* Al0.1875Ga0.8125As0.9375Sb0.0625/GaP0.8125Sb0.1875 on GaAs0.25P0.75(001): ML-HSE06+SOC (remark: this method failed a lab check) valence band lineup (Al$_{0.1875}$Ga$_{0.8125}$As$_{0.9375}$Sb$_{0.0625}$ measured from GaP$_{0.8125}$Sb$_{0.1875}$) 0.14 eV
* RhTe$_{2}$/single-layer Bi$_{2}$Te$_{3}$ junction: ML-r²SCAN+rVV10 with HSE06 band edges (remark: this method failed a lab check) Φ$_{Bn}$ -0.23 eV
* Ca$_{10}$Zn$_{6}$Cu$_{13}$Si$_{2}$Pd (space group I4/mmm, tetragonal): ML-r²SCAN bulk modulus B$_{0}$ 60 GPa
* Mg$_{2}$GaCr$_{3}$Se$_{8}$ (space group R-3m, rhombohedral): ML-r²SCAN and HSE06 optical dielectric constant 7.87
* C$_{12}$H$_{9}$ClN$_{4}$Np (space group C2/c, monoclinic): ML-HSE estimated bandgap 3.02 eV
* amorphous Si$_{0.5}$Te$_{0.41}$Ca$_{0.09}$O$_{1.91}$: ML-r²SCAN+rVV10 (remark: a learned potential made the glass) per-atom formation energy -2.19 eV/atom
* calcium tellurate (space group Pbcn, orthorhombic): ML-r²SCAN bulk modulus B$_{0}$ 93 GPa
* ordered Mg$_{0.5}$Zn$_{0.5}$Se (space group P-4m2, tetragonal), migration of the magnesium vacancy, ion charge: 2, path: the easiest: ML-HSE06 on a learned potential's paths activation barrier for hopping 0.85 eV
* Nb(110) on PbWO4(101) (scheelite structure): ML-r²SCAN+rVV10 (remark: this method failed a lab check) work of separation W$_{sep}$ 1.36 J/m²
* Mg$_{2}$ScO$_{2}$(PO$_{4}$) (space group C2/c, monoclinic): ML-r²SCAN shear modulus of elasticity 53 GPa
* Tb$_{3}$O$_{4}$ (space group Fd-3m, cubic): ML-r²SCAN+rVV10 bulk modulus B$_{0}$ 143 GPa
* bilayer AlTe: ML-r²SCAN+rVV10 (remark: this method failed a lab check) ideal work of separation 0.215 J/m²
* HfZr/a-HfSiO$_{4}$: ML-r²SCAN (remark: a learned potential made the glass) ideal work of separation with unrelaxed surfaces 2.95 J/m²
* cubic ZnS(110)/PrCuS2(110) heterostructure: ML-r²SCAN+rVV10 with HSE06 band edges (remark: 4f levels left out) valence band lineup (ZnS measured from PrCuS$_{2}$) -0.90 eV
* BiPd2Te3 (space group P-3m1), neutral Te vacancy, Te-rich: ML-r²SCAN formation energy 1.51 eV
* SrLa$_{2}$CoO$_{6}$ (space group P2$_{1}$/c, monoclinic): ML-r²SCAN+U hole mass 4.6 m0
* La$_{0.5}$Bi$_{0.5}$Al$_{0.75}$Sc$_{0.25}$O$_{3}$–Sr$_{0.5}$Pb$_{0.5}$Hf$_{0.5}$Ti$_{0.5}$O$_{3}$ heterointerface on BaSn$_{0.25}$Ti$_{0.75}$O$_{3}$(001): an ML model of a dielectric-dependent hybrid+SOC (remark: this method failed a lab check) conduction band lineup (Sr$_{0.5}$Pb$_{0.5}$Hf$_{0.5}$Ti$_{0.5}$O$_{3}$ measured from La$_{0.5}$Bi$_{0.5}$Al$_{0.75}$Sc$_{0.25}$O$_{3}$) -0.10 eV
* Sr$_{2}$Y$_{3}$Si$_{2}$F$_{21}$ (space group P2/c, monoclinic): ML-HSE estimated bandgap 9.69 eV
* amorphous Ga$_{0.1}$Al$_{0.05}$Se$_{0.85}$: an ML model of a learned potential volumetric mass density 4.16 g/cm^3
* KTaO$_{3}$–K$_{0.5}$Ag$_{0.5}$Ta$_{0.75}$Sb$_{0.25}$O$_{3}$ heterointerface on YAlO$_{3}$(001): an ML model of a dielectric-dependent hybrid+SOC (remark: this method failed a lab check) valence band lineup (KTaO$_{3}$ measured from K$_{0.5}$Ag$_{0.5}$Ta$_{0.75}$Sb$_{0.25}$O$_{3}$) -0.40 eV
* Mo(110) coating on Pb-terminated tetragonal perovskite-type PbTiO$_{3}$(100): ML-r²SCAN+rVV10 (remark: this method failed a lab check) work of separation W$_{sep}$ 1.28 J/m²
* Na$_{4}$Ag$_{2}$NbVS$_{8}$ (space group P-4m2, tetragonal): ML-r²SCAN estimated bandgap 1.36 eV
* LaMn(CO$_{3}$)$_{2}$ (space group R-3, rhombohedral), neutral lanthanum vacancy, La-rich conditions: ML-r²SCAN+U formation energy 10.89 eV
* SrSn$_{0.75}$Ge$_{0.25}$O$_{3}$–YSc$_{0.5}$In$_{0.5}$O$_{3}$ heterointerface on LaGaO$_{3}$(001): an ML model of a dielectric-dependent hybrid+SOC (remark: this method failed a lab check) conduction band lineup (YSc$_{0.5}$In$_{0.5}$O$_{3}$ measured from SrSn$_{0.75}$Ge$_{0.25}$O$_{3}$) 2.91 eV